tetragonal TiCrPd₁₄ (P4/mmm, tetragonal) / ML-r2SCAN+rVV10 / colour CIELAB (L*) 85.0
tetragonal Pd₂PBi (P4/mmm, tetragonal) / ML-DFT (r2SCAN) / colour CIELAB (L*) 83.2
tetragonal NbPt₃In₂ (P4/mmm, tetragonal) / ML-DFT (r2SCAN) / colour CIELAB (L*) 79.1
tetragonal SrGa₂InSn (P4/nmm, tetragonal) / ML-DFT (r2SCAN) / colour CIELAB (L*) 82.8
tetragonal KBaY₄Se₆ (I4/mmm, tetragonal) / ML-DFT (r2SCAN) / colour CIELAB (L*) 35.6
La4Ga8Sn7Sb7Te3Se7 (Cmmm) / ML-r2SCAN+rVV10 / colour CIELAB (L*) 72.5
rhombohedral CrSbTe₂ (R3̄m, rhombohedral) / ML-DFT (r2SCAN) / colour CIELAB (L*) 76.4
La2SrAu4Ge3 (P-4m2) / ML-DFT (r2SCAN) / colour CIELAB (L*) 75.9
Ag7Pt2 (P-31m) / ML-DFT (r2SCAN) / colour CIELAB (L*) 84.8
AlSiGe4Rh4 (Pmmm) / ML-DFT (r2SCAN) / colour CIELAB (L*) 74.3
tetragonal La₆CuAl (I4/mmm, tetragonal) / ML-DFT (r2SCAN) / colour CIELAB (L*) 85.5
CaAg4Sb2 (R-3m) / ML-DFT (r2SCAN) / colour CIELAB (L*) 78.5
rhombohedral Ca₃Mg₃Ag₂Pd₂ (R3̄m, rhombohedral) / ML-DFT (r2SCAN) / colour CIELAB (L*) 89.6
Sc2CoIn (P4/mmm) / ML-DFT (r2SCAN) / colour CIELAB (L*) 74.3
trigonal TaInAsSe (P3m1, trigonal) / ML-r2SCAN+rVV10 / colour CIELAB (L*) 68.7
Pd6Nb5Pt (Immm) / ML-DFT (r2SCAN) / colour CIELAB (L*) 82.0
tetragonal Ba₄Cu₄Si₈PdRh₃ (I4̄m2, tetragonal) / ML-DFT (r2SCAN) / colour CIELAB (L*) 73.9
orthorhombic Sc₃Ir₉Zn₂ (Immm, orthorhombic) / ML-DFT (r2SCAN) / colour CIELAB (L*) 82.5
hexagonal HfAs (P6̄m2, hexagonal) / ML-DFT (r2SCAN) / colour CIELAB (L*) 74.5
tetragonal LaAu₂Zn₄ (P4₂/mnm, tetragonal) / ML-DFT (r2SCAN) / colour CIELAB (L*) 83.4
tetragonal BaLaIn₄Au₄ (P4̄2₁m, tetragonal) / ML-DFT (r2SCAN) / colour CIELAB (L*) 81.2
orthorhombic YGa₅ (Cmmm, orthorhombic) / ML-DFT (r2SCAN) / colour CIELAB (L*) 90.7
monoclinic Hf₄Cd₂O (C2/m, monoclinic) / ML-DFT (r2SCAN) / colour CIELAB (L*) 76.2
tetragonal Cr₃Ir₄Pt₂W₉ (I4/mmm, tetragonal) / ML-DFT (r2SCAN) / colour CIELAB (L*) 81.4